Approximate values from a learned model for known or invented materials

We ran ML-r²SCAN+rVV10 with HSE06 band edges on F-43m ZnS(110) on R3m InSe(0001) and found that its valence band offset of the film with respect to the substrate is -1.01 eV. When Pna21 BiInO3(010) on F-43m GaAs(110) is calculated with ML-r²SCAN+rVV10 with HSE06 band edges, the valence band offset of the film with respect to the substrate is -2.02 eV. When CdZnTe2(100) [zincblende (110)] on SnTe(110) is calculated with ML-r²SCAN+rVV10 with HSE06 band edges, the valence band offset of the film with respect to the substrate is -0.83 eV. When AlSb(110) on HfO2(010) (Pbca) is calculated with ML-r²SCAN+rVV10 with HSE06 band edges, the valence band offset of the film with respect to the substrate is 4.31 eV. When GaAs(100) on Te(10-10) is calculated with ML-r²SCAN+rVV10 with HSE06 band edges, the valence band offset of the film with respect to the substrate is -0.27 eV. When MgAl2C2(0001) on RbH(110), coincidence cell 3 is calculated with ML-r²SCAN+rVV10 with HSE06 band edges, the valence band offset of the film with respect to the substrate is 2.33 eV. When F-43m CdTe(110) on P21/c TaON(11-1) is calculated with ML-r²SCAN+rVV10 with HSE06 band edges, the valence band offset of the film with respect to the substrate is 1.74 eV. When SrAgP(10-14) on tetragonal HfO2(001) is calculated with ML-r²SCAN+rVV10 with HSE06 band edges, the valence band offset of the film with respect to the substrate is 5.00 eV.